According to ML-r²SCAN+rVV10 with HSE06 band edges, fcc Pd(100) on ilmenite-type CaSnO3(10-14) (remark: this method failed a lab check) has a φBn of 1.6 eV.
At the ML-r²SCAN+rVV10 with HSE06 band edges level, cubic SrTl(110) on antifluorite K2Te(111), fit 2 (remark: this method failed a lab check) shows a φBn of 0.4 eV.
According to ML-r²SCAN+rVV10 with HSE06 band edges, CsCl-type NdCd(100) on triclinic HfZrO4(110) [baddeleyite (110)], fit 3 (remark: this method failed a lab check; 4f levels left out) has a φBn of 0.6 eV.
At the ML-r²SCAN+rVV10 with HSE06 band edges level, TiSi2(111) [Fddd] on orthorhombic ScAlN2(100) [wurtzite (11-20)] (remark: this method failed a lab check) shows a φBn of 1.6 eV.
According to ML-r²SCAN+rVV10 with HSE06 band edges, Fm-3m TiC(100) on P42/nmc ZrO2(001) (remark: this method failed a lab check) has a φBn of 1.9 eV.
At the ML-r²SCAN+rVV10 with HSE06 band edges level, trigonal Ta2C(01-11) on cubic IrP3(100) (remark: this method failed a lab check) shows a φBn of 1.1 eV.
At the ML-r²SCAN+rVV10 with HSE06 band edges level, AlB2-type YSi2(10-11) on cubic MgAl2O4(110) (remark: this method failed a lab check) shows a φBn of 2.9 eV.
At the ML-r²SCAN+rVV10 with HSE06 band edges level, cubic ScAl3(100) on TiO2(101) [P4_2/mnm] (remark: this method failed a lab check) shows a φBn of 0.5 eV.
At the ML-r²SCAN+rVV10 with HSE06 band edges level, R-3m As(0001) on F-43m TiNiSn(110) (remark: this method failed a lab check) shows a φBn of -0.1 eV.
According to ML-r²SCAN+rVV10 with HSE06 band edges, cubic Fe4N(110) on rhombohedral Bi2Te3(0001) (remark: this method failed a lab check) has a φBn of -0.6 eV.
At the ML-r²SCAN+rVV10 with HSE06 band edges level, anti-ThCr2Si2-type Gd2BiO2(001) on trigonal AgScSe2(10-12) (remark: this method failed a lab check; 4f levels left out) shows a φBn of 0.2 eV.
According to ML-r²SCAN+rVV10 with HSE06 band edges, Pmmn CuTe(001) on R-3m KErS2(10-14), fit 2 (remark: this method failed a lab check; 4f levels left out) has a φBn of 2.4 eV.
According to ML-r²SCAN+rVV10 with HSE06 band edges, orthorhombic ZrGe2(010) on orthorhombic Al4CO4(110) (remark: this method failed a lab check) has a φBn of 2.0 eV.
At the ML-r²SCAN+rVV10 with HSE06 band edges level, bcc Cr(111) on tetragonal Cu2ZnSiTe4(110), fit 3 (remark: this method failed a lab check) shows a φBn of 0.5 eV.
According to ML-r²SCAN+rVV10 with HSE06 band edges, L10 MnPt(110) on cubic MgS(100) (remark: this method failed a lab check) has a φBn of 1.4 eV.
At the ML-r²SCAN+rVV10 with HSE06 band edges level, Pm-3m SrTl(110) on P63/mmc MoSe2(0001) (remark: this method failed a lab check) shows a φBn of 0.4 eV.
According to ML-r²SCAN+rVV10 with HSE06 band edges, tetragonal PdHg(101) on orthorhombic Si2N2O(110), fit 4 (remark: this method failed a lab check) has a φBn of 4.5 eV.
According to ML-r²SCAN+rVV10 with HSE06 band edges, I4/mcm CuAl2(101) on R-3m KGdS2(10-14) (remark: this method failed a lab check; 4f levels left out) has a φBn of 0.8 eV.
At the ML-r²SCAN+rVV10 with HSE06 band edges level, cubic Ca(100) on trigonal HfS2(0001) (remark: this method failed a lab check) shows a φBn of 0.2 eV.
At the ML-r²SCAN+rVV10 with HSE06 band edges level, P6/mmm ScB2(10-11) on Pnma YCuS2(001) (remark: this method failed a lab check) shows a φBn of 0.7 eV.
At the ML-r²SCAN+rVV10 with HSE06 band edges level, Pnma IrGe(001) on P4/nmm LaOF(101) (remark: this method failed a lab check) shows a φBn of 3.2 eV.
According to ML-r²SCAN+rVV10 with HSE06 band edges, cubic LaMg2(111) on tetragonal RbAlF4(001) (remark: this method failed a lab check) has a φBn of 3.5 eV.
According to ML-r²SCAN+rVV10 with HSE06 band edges, hexagonal Mo2GaC(0001) on cubic HfO2(111) (remark: this method failed a lab check) has a φBn of 1.7 eV.
According to ML-r²SCAN+rVV10 with HSE06 band edges, trigonal Ta2C(01-11) on orthorhombic InI(001) (remark: this method failed a lab check) has a φBn of 0.5 eV.
According to ML-r²SCAN+rVV10 with HSE06 band edges, tetragonal NbP(001) on thortveitite-type In2Si2O7(010) (remark: this method failed a lab check) has a φBn of 0.5 eV.
According to ML-r²SCAN+rVV10 with HSE06 band edges, orthorhombic Nb3B4(001) on cubic InAs(100) (remark: this method failed a lab check) has a φBn of -0.2 eV.
At the ML-r²SCAN+rVV10 with HSE06 band edges level, orthorhombic Ti3B4(001) on orthorhombic Ag2GeO3(010) (remark: this method failed a lab check) shows a φBn of -0.2 eV.
According to ML-r²SCAN+rVV10 with HSE06 band edges, orthorhombic YSi(111) on monoclinic As2Te3(201) (remark: this method failed a lab check) has a φBn of 0.2 eV.
At the ML-r²SCAN+rVV10 with HSE06 band edges level, P63/mmc NiSb(10-10) on P-4m2 CdZnTe2(100) [zincblende (110)] (remark: this method failed a lab check) shows a φBn of 0.8 eV.
According to ML-r²SCAN+rVV10 with HSE06 band edges, tetragonal W2B(001) on monoclinic As2Te3(100) (remark: this method failed a lab check) has a φBn of 0.2 eV.
At the ML-r²SCAN+rVV10 with HSE06 band edges level, cubic ZrIr3(100) on cubic BeS(110) (remark: this method failed a lab check) shows a φBn of 1.6 eV.
According to ML-r²SCAN+rVV10 with HSE06 band edges, Pm-3m Pd3Sn(100) on R-3m Ba2NF(0001) (remark: this method failed a lab check) has a φBn of 1.6 eV.